| Formula | Method | Electron barrier [eV] |
|---|---|---|
| Ni(111) on a BaO(001) substrate | ML-r²SCAN+rVV10 with HSE06 band edges | 1.43 |